Estimated by a model fitted to DFT

compound, space group, case, theory, migration barrier [eV]
β-Si₃N₄, No. 176, "vacancy-assisted diffusion of substitutional carbon on nitrogen sites, charge state 0", ML-estimated DFT (r2SCAN), 4.98
Cu2O, Pn-3m, "Mn migration by the interstitial mechanism, cuprite, charge 0", ML-predicted DFT (r2SCAN), 0.47
rutile TiO₂, No. 136, "fluorine diffusing interstitially, charge state -1", surrogate hybrid DFT (HSE06), 0.44
BeO, P63mc, "S migration by the vacancy mechanism, wurtzite, on O's site, paired with a vacancy of O, charge +2", ML-estimated DFT (r2SCAN), 2.66